Task: estimate the ML-r2SCAN+rVV10 result for MgO(110) (rock salt type) with a Cu(001) overlayer (remark: this method failed a lab check).
Answer: work of separation 1.79 J/m²

Task: estimate the ML-DFT-r2SCAN result for Mg2CdSe3 in Cmc21.
Answer: static permittivity 7.6

Q: What does ML-r2SCAN with HSE06 band edges give for Er(Mo) in ErMoO4F in P21 (remark: further charges may be stable; 4f levels left out)?
A: The transition level above valence band (+1/0) is 1.64 eV.

Q: What does ML-DD-r2SCANH with spin-orbit coupling give for ordered Mg1.2Zn0.8GaCuS4 in P21/c?
A: The predicted band gap is 3.01 eV.